ML-r2SCAN+rVV10 gives Sr3Cu4GeSe6 (P212121, no. 19) a formation energy of -1.1 eV per atom. ML-r2SCAN+rVV10 gives La6CS2 (C2/m, no. 12) a formation energy of -1.1 eV per atom. ML-DFT-r2SCAN predicts that Sc8Bi3CSe2S2 (P2/m, no. 10) has a formation energy of -1.4 eV per atom. ML-r2SCAN+rVV10 predicts that ScS2 (P63/mmc, no. 194) has a formation energy of -1.6 eV per atom. ML-DFT-r2SCAN predicts that Cs2BaZrTe4 (P2/m) has a formation energy of -1.4 eV per atom. ML-DFT-r2SCAN gives Zr2IrZn3 (P63/mmc, no. 194) a formation energy of -0.5 eV per atom. ML-DFT-r2SCAN predicts that Ca2LaV2BiPbO12 (I-4, no. 82) has a formation energy of -2.6 eV per atom. ML-DFT-r2SCAN gives ordered Hf1.5Zr0.5Co (Pmc21, no. 26) a formation energy of -0.2 eV per atom. ML-DFT-r2SCAN gives Ba3AsPO8 (R-3m, no. 166) a formation energy of -2.8 eV per atom. ML-DFT-r2SCAN predicts that RbPbV2O4Cl (P-3m1, no. 164) has a formation energy of -2.2 eV per atom. ML-DFT-r2SCAN gives Ce3Ta24TiBeS21 (Cmcm, no. 63) a formation energy of -1.2 eV per atom. ML-DFT-r2SCAN gives Zr3RuCu (Cmcm, no. 63) a formation energy of -0.3 eV per atom.